Surrogate-model predictions

3C-SiC, F interstitial beside B substituting for C
functional: surrogate HSE06
binding energy (positive if they attract) (B_C(-1) + F_i(-1) → B_C–F_i(-2)): -0.35 eV

monoclinic hafnium dioxide in #14, complex of C at an interstitial site and vanadium at an interstitial site
functional: estimated DFT-HSE06
binding energy (positive if they attract) (C_i(-2) + vanadium_i(0) → C_i–vanadium_i(-2)): 1.21 eV

zinc-blende GaAs in F-43m, B substituting for Ga next to K in place of one Ga atom
functional: surrogate HSE06
binding energy for B_Ga(0) + K_Ga(-2) → B_Ga–K_Ga(-2): 0.4 eV

α-quartz SiO2 in P3221, arsenic replacing a silicon atom next to a Li_i interstitial
functional: surrogate HSE06
binding energy, neutral complex from neutral partners: 4.89 eV

2H-WSe2, Zn_W substitutional defect next to a single O interstitial
functional: ML-HSE06
energy gain upon Zn_W(0) + O_i(0) → Zn_W–O_i(0): 0.58 eV

wurtzite GaN in P63mc, In on Ga's site next to Y on Ga's site
functional: ML-HSE06
charge-conserving binding energy for In_Ga(0) + Y_Ga(0) → In_Ga–Y_Ga(0): -0.05 eV

Si2N2O in Cmc21, Ta on Si's site next to interstitial vanadium (V, which isn't a vacancy)
functional: ML-predicted HSE
association energy (isolated defects minus complex) for $\mathrm{Ta_{Si}}^{×}$ + $\mathrm{vanadium_{i}}^{×}$ -> ($\mathrm{Ta_{Si}}$–$\mathrm{vanadium_{i}}$)$^{×}$: 2.14 eV

alpha-CaF2, substitutional selenium on the fluorine sublattice next to a selenium atom occupying a fluorine site
functional: ML-HSE06
charge-conserving binding energy for Se_F(+1) + Se_F(+2) → Se_F–Se_F(+3): 1.86 eV

germanium, In replacing a Ge atom paired with a N_i interstitial
functional: ML-HSE06
binding energy for all-neutral constituents: 1.02 eV

SiGe, ordered as zinc blende (the real alloy is random), complex of a single Ni interstitial and one Ga atom in place of a host Si atom at nearest-neighbour separation
functional: surrogate HSE06
neutral complex dissociation energy: 0.56 eV

baddeleyite (ZrO2), Cl on O's site next to interstitial Cr
functional: ML-HSE06
stabilization energy of the pair in Cl_O(+2) + Cr_i(+3) → Cl_O–Cr_i(+5): -0.66 eV

zinc-blende GaP in F-43m, interstitial H beside Re at a Ga site
functional: ML-estimated HSE06
binding energy (positive if they attract) (Fermi level at mid-gap): 0.77 eV